Values estimated by a neural network for possibly hypothetical materials:

Cu2PtSi(001) slab (#44) by ML-RPBE → adsorption energy of COOH by RPBE -0.36 eV